Within ML-r²SCAN, the neutral V_O defect in TaCsTeO6 [P4_122, no. 91] (in the oxygen-rich limit) is found to have a formation energy E_f of 2.50 eV.
Within ML-G0W0 with spin-orbit coupling, Ca2SiO4 [Pnma, no. 62] is found to have an estimated band gap of 7.22 eV.
Within ML-r²SCAN, Cr5N3(10-13) [P6_3/mmc, no. 194] is found to have a surface energy σ of 1.89 J m-2.
Within ML-r2SCAN+rVV10, tetragonal TiAl3 (112) on top of triclinic Ca2V2O7 (001) (remark: this method failed a lab check) is found to have an interface separation energy of 1.43 J m-2.
the single-layer Bi2Te3/Tl (0001) interface was studied in ML-r2SCAN+rVV10, where its energy per unit area to separate the interface into unrelaxed slabs equals 0.49 J m-2.
Within ML-r2SCAN+rVV10, the (110) surface of TlSnO3 [Pm-3m] is found to have a surface energy σ of 0.98 J m-2.
Within ML-DD-RSH-CAM, the S_P defect in RuP4 [P-1, no. 2] (remark: further charges may be stable) is found to have an acceptor level (0/-1) above Ev of 1.78 eV.
Pd (111) deposited on M′-fergusonite-type YTaO4 (−111) was studied in ML-r2SCAN+rVV10 with HSE06 band edges, where its Schottky barrier height for electrons equals 2.48 eV.
Within ML-HSE, CaHf(BO3)2 [R-3] is found to have a formation energy of -3.10 eV atom⁻¹.
VTi2PO8 [P2_1/c, no. 14] was studied in ML-r2SCAN, quasi-harmonic to first order, where its r²SCAN orientation-averaged coefficient of linear thermal expansion at room temperature equals 4.5 ppm/K.
a Sb contact on ZnO (000-1) was studied in ML-r2SCAN with HSE06 band edges (remark: this method failed a lab check), where its Schottky barrier height for electrons equals 0.73 eV.
Within ML-r2SCAN+D4, the neutral V_Te defect in ScTm2YTe6 [P-1, no. 2] (in the tellurium-rich limit) is found to have a formation energy E_f of 3.80 eV.